* BaIr2Zn (No. 87): ML-r2SCAN lowest principal unscreened plasma frequency 1.38 eV
* Ca2OS (No. 14): ML-r2SCAN + SOC spin-splitting energy ΔE (VB) 0.00 meV
* MgO4PtZn (No. 74), temperature: 300 K: ML-r2SCAN lattice thermal diffusivity 12.5 mm²/s
* Br6CsLiTc (No. 149): ML-r2SCAN+rVV10 shifted to the HSE06 gap direct absorption onset at α = 10 μm⁻¹ 2.93 eV